ML estimates for possibly hypothetical materials:

Task: estimate the ML-r²SCAN+rVV10 result for CsGeBi (space group P31m).
Answer: formation energy -0.3 eV/atom

Task: estimate the ML-HSE06 result for Sr3ZrO5 (space group C2).
Answer: electronic permittivity 3.5

Q: What does ML-r2SCAN give for PtZn8 (space group I4/mmm)?
A: The plasma frequency is 7.9 eV.

Q: What does ML-r2SCAN give for Ag₂Sr₂TeSH₂ (space group P4mm) (remark: without LO-TO splitting)?
A: The highest zone-center phonon frequency is 1088 cm-1.

Q: What does ML-r²SCAN+U give for ZnNiPdO4 (space group P4122) (remark: without LO-TO splitting)?
A: The highest zone-center phonon frequency is 639 cm-1.

Task: estimate the ML-r²SCAN+rVV10 with HSE06 band edges result for the SrCaGe (001)/SrF₂ (111) interface.
Answer: valence offset (film less substrate) 7.0 eV

Task: estimate the ML-r2SCAN result for Mn₄ErGe₂(110) surface (space group Pnnm).
Answer: adsorption energy of COOH by r2SCAN -2.2 eV

Task: estimate the ML-r²SCAN+rVV10 result for Rh (001) on top of Ta₂O₅ (110) (remark: this method failed a lab check).
Answer: work of separation 1.5 J/m²

Q: What does ML-r²SCAN+rVV10 with HSE06 band edges give for Ag (001) on top of LaOCl (001)?
A: The electron barrier is 1.4 eV.

Task: estimate the ML-r²SCAN+rVV10 result for C₈H₁₆CuN₂O₅ (space group Pmmn).
Answer: mean electron effective mass 21 m_e

Q: What does ML-r2SCAN give for AlSi/HfSiO₄ (remark: a learned potential made the glass)?
A: The unrelaxed work of separation is 1.6 J/m².

Q: What does ML-r²SCAN+rVV10 with HSE06 band edges give for Rh (001) on top of MgF₂ (100)?
A: The electron barrier is 3.2 eV.

Task: estimate the ML-r2SCAN result for Sb₃Si/SiO₂ (remark: a learned potential made the glass; this method failed a lab check).
Answer: effective work function 4.2 eV

Q: What does ML-r²SCANh give for Cu₃PO₄ (space group P4̄3n)?
A: The static dielectric constant is 10.

Q: What does ML-r2SCAN give for Sr solute in Pt at 800 K?
A: The free energy of segregation to grain boundaries is -1.5 eV.

Q: What does ML-r²SCAN+rVV10 give for Re (0001) on top of CaSnO₃ (001) (remark: this method failed a lab check)?
A: The work of separation is 2.5 J/m².

Task: estimate the ML-r²SCAN+rVV10 result for glassy Ga₁₇Sb₂₁Se₆₂ (at.%) (remark: a learned potential made the glass).
Answer: Young's modulus 24 GPa

Task: estimate the ML model of the study of adsorption in HSE06 (starting from r²SCAN's structures) result for the (001) surface of Na2MgCoGe2 (space group P-4m2).
Answer: adsorption energy of NH3 by HSE06 -0.3 eV

Task: estimate the ML-r²SCAN on a learned potential's paths result for Ba vacancy migration in Mo₃BaAs₃ (space group P6₃/m) (path: the easiest).
Answer: migration barrier 1.6 eV

Task: estimate the ML-r²SCAN+rVV10 result for TlSb₃Se₅(111̄) surface (space group P2₁/c).
Answer: ionization energy 5.3 eV

Task: estimate the ML-r2SCAN result for Au₄Rh₄AgGa₄ (space group R3̄m).
Answer: bulk modulus 158 GPa

Task: estimate the ML-HSE06 with spin-orbit coupling result for KGaH3BP2O10 (space group C2/c).
Answer: estimated band gap 7.2 eV

Q: What does ML-r2SCAN give for glassy (GeO₂)₀.₉(TiO₂)₀.₁ (remark: a learned potential made the glass)?
A: The formation energy is -2.2 eV/atom.

Q: What does ML-r²SCAN+rVV10 with HSE06 band edges give for the PbS (100)/LiCoO₂ (101̄4) interface?
A: The valence offset (film less substrate) is 1.6 eV.

Task: estimate the ML-r²SCAN+rVV10 result for ScZnKS₃ (space group Cmcm).
Answer: estimated band gap 2.4 eV

Q: What does ML-r²SCAN+rVV10 give for Fm-3m Al(111) on Fm-3m TiN(100) (remark: this method failed a lab check)?
A: The work of separation is 1.3 J/m².

Q: What does ML-r²SCAN+rVV10 give for glassy (In₂O₃)₀.₆₇₅(ZnO)₀.₂₉₁(Ga₂O₃)₀.₀₃₄ (remark: a learned potential made the glass)?
A: The formation energy is -1.7 eV/atom.

Task: estimate the ML-r2SCAN result for the (001) surface of Sn4Al2O (space group C2/m).
Answer: work function 4.5 eV

Q: What does ML-r²SCAN+rVV10 with HSE06 band edges give for the ScNbO₄ (110)/Dy₂O₃ (110) interface (remark: 4f levels left out)?
A: The valence offset (film less substrate) is -0.2 eV.

Q: What does an ML model of a dielectric-dependent hybrid with spin–orbit coupling give for the β-Al₀.₅In₀.₅GaO₃–β-Ga₂O₃ heterointerface on a (010) β-Al₀.₂₅In₀.₅Ga₁.₂₅O₃ substrate (remark: this method failed a lab check)?
A: The hole barrier from the first layer into the second is 0.1 eV.

Q: What does ML-r²SCAN+rVV10 give for ScLiSe₂ (space group I4̄2d)?
A: The static dielectric constant is 8.

Task: estimate the ML-r2SCAN result for Zn solute in Al at 800 K.
Answer: free energy of segregation to grain boundaries -0.2 eV